According to ML-r2SCAN+rVV10, Nb3PO6 (10-11) [#166] has a surface energy of 0.83 J/m².
At the ML-r2SCAN level, Lu3TaO7 [Cmcm] (at 300 K) shows a lattice thermal conductivity κl in the absence of isotopic disorder of 2.33 W/m·K.